Compound  Theory  Interface energy [J/m²]
Fe on O-terminated diamond(001)  ML-r²SCAN  0.3
YGa6 on Si(001)  ML-r²SCAN  0.5
Ta2Si/InAlP2(001)  ML-r²SCAN  1.0
LaC2/diamond(001)  ML-r²SCAN  3.6
ZrGa on Ge(111)  ML-r²SCAN  0.2
Rh2Ge on Ge(111)  ML-r²SCAN  0.4
Li on 4H-SiC(0001)  ML-r²SCAN  1.2
LaGe/GaN(0001)  ML-r²SCAN  1.1
Ti2In5/InGaAs2(001)  ML-r²SCAN  0.6
Eu on BAs(110)  ML-r²SCAN  -2.4
ScB2/AlN(000-1)  ML-r²SCAN  1.4
ZrPd3/Si(001)  ML-r²SCAN  0.7
MoB/CdSe(000-1)  ML-r²SCAN  1.8
TaRh3/Si(111)  ML-r²SCAN  -0.8
TaIr/diamond(001)  ML-r²SCAN  4.2
ScNi2Ga/InAs(001)  ML-r²SCAN  0.0
Zr5Ge3/InGaAs2(110)  ML-r²SCAN  0.2
TaPd3 on InGaAs2(110)  ML-r²SCAN  0.5
Zn/β-Ga2O3(100)  ML-r²SCAN  0.9
TiB/ZnO(0001)  ML-r²SCAN  -2.9
TaV2/Ge(111)  ML-r²SCAN  0.2
Ru/diamond(110)  ML-r²SCAN  4.3
Zr5Si3/In2AsP(110)  ML-r²SCAN  0.0
Gd5Si3/ZnTe(110)  ML-r²SCAN  -0.7
Ni2P/GaN(10-10)  ML-r²SCAN  1.4
La2Sn5/3C-SiC(110)  ML-r²SCAN  2.0
LuSi/CdTe(001)  ML-r²SCAN  0.0
WRh3/ZnO(0001)  ML-r²SCAN  2.0
Co2Si/ZnTe(110)  ML-r²SCAN  1.7
NiGa/ZnO(000-1)  ML-r²SCAN  1.1
Y2In/Ga2AsP(001)  ML-r²SCAN  -1.8
TiC on AlGaSb2(110)  ML-r²SCAN  1.0